Mn3 S4 Se2 (space group P3m1, trigonal)
functional: ML-r2SCAN+rVV10
predicted energy band gap: 0.00 eV